{"formula": "SnO(SO4)", "sg": "Pnma, No. 62", "xc": "ML-hybrid DFT (HSE06)", "ε_inf": 2.7}
{"formula": "Mn7VTe2O18", "sg": "C2/c, No. 15", "xc": "ML-hybrid DFT (HSE06)", "ε_inf": 4.6}
{"formula": "TiNb3O6", "sg": "R-3, No. 148", "xc": "ML-r2SCAN+U", "ε_inf": 9}
{"formula": "La2PH3", "sg": "P-3m1", "xc": "ML-DFT (r2SCAN)", "ε_inf": 9}
{"formula": "Na2WO4", "sg": "Cm, No. 8", "xc": "ML-r2SCANh", "ε_inf": 2.6}
{"formula": "Tl3Cd2SnF9", "sg": "P-3m1, No. 164", "xc": "ML-hybrid DFT (HSE06)", "ε_inf": 3.2}
{"formula": "Ba5Al6O14", "sg": "Cmc2_1, No. 36", "xc": "ML-DFT (r2SCAN)", "ε_inf": 3.0}
{"formula": "NaCa2Mg2AlN4", "sg": "C2/m, No. 12", "xc": "ML-DFT (r2SCAN)", "ion-clamped dielectric constant (r²SCAN)": 4.8}
{"formula": "SnBr3", "sg": "P-1, No. 2", "xc": "ML-hybrid DFT (HSE06)", "ε_inf": 4.0}
{"formula": "NbO(AsO4)", "sg": "P2_1/c, No. 14", "xc": "ML-DFT (r2SCAN)", "ε_inf": 3.9}
{"formula": "Sm8Ge4O14Te5S", "sg": "I4_1/amd, No. 141", "xc": "ML-r2SCANh", "ε_inf": 5.7}
{"formula": "PdCO2", "sg": "Cc, No. 9", "xc": "ML-hybrid DFT (HSE06)", "ε_inf": 4.0}
{"formula": "LiAc4N2Cl7", "sg": "P2_1, No. 4", "xc": "ML-hybrid DFT (HSE06)", "ε_inf": 3.8}
{"formula": "Ca2BiScS6", "sg": "P2_1/c, No. 14", "xc": "ML-hybrid DFT (HSE06)", "ε_inf": 7.7}
{"formula": "GePt3O8", "sg": "P1, No. 1", "xc": "ML-r2SCAN+U and HSE06", "ε_inf": 6.6}
{"formula": "TbSCl", "sg": "Pmmn, No. 59", "xc": "ML-DFT (r2SCAN)", "ion-clamped dielectric constant (r²SCAN)": 4.2}